ML estimates (not simulated directly)

ML-r2SCAN run on Ba2 Cu1 In1 P6 in C2/m finished: predicted hydrostatic deformation potential of the gap (dE_g/dlnV) = 0.55 eV